Wherever a method is named below, the value is a machine-learned estimate of what it would give, not a calculation or measurement. Some random noise has been added.

With ML-HSE06, the pair binding strength (energy by which the neutral pair lies below its separate neutral constituents) for the first-neighbour pair formed by one Li atom in an interstitial position and the Fe_i defect in bixbyite Sc2O3 is about 0.3 eV.
Density functional theory with ML-HSE06 puts the neutral-pair binding energy for Mg on the Ga sublattice in the first coordination shell of a vacant P site in zinc-blende GaP at about 3.1 eV.
Within the ML-HSE06 approximation, the defect binding energy (pair and separate parts all uncharged, positive means bound) for In0.5Ga0.5As, with In and Ga in alternate (001) planes (the real alloy is mostly random) with Zn at an interstitial site sitting right next to interstitial Cl takes the value about 1.0 eV.
In the case of Ru occupying one B site as a nearest neighbour of the B vacancy in zinc-blende BAs, the neutral-state binding energy from ML-HSE06 is 1.63 eV.
The table lists the ML-HSE06 neutral-state binding energy for a single Ca atom replacing Zn and one B atom in an interstitial position in adjacent positions in the crystalline InGaZnO4, with Ga and Zn ordered in rows lattice as 0.7 eV.
